Estimates, from a fitted model

Reminder to self: ML-estimated microhardness of NbErY₄ = 0.99 GPa.
Here we consider Ag₄B₉S₉, which has an ML-estimated hardness of 6.3 GPa.
Just to confirm, the room-temperature ML-estimated nanoindentation hardness of GaO₄V is 7.0 GPa.
Answer: the room-temperature ML-estimated indentation hardness of BiBr₃O₉ is 3.85 GPa.
Recall that the ML-estimated hardness of Ti₅B₄ is 22.7 GPa.